Estimates from a network trained on simulations for possibly hypothetical materials (not first-principles results).

MoNa2S4 (120) surface (space group No. 62) by ML-r2SCAN+rVV10 -> surface energy σ 0.30 J m-2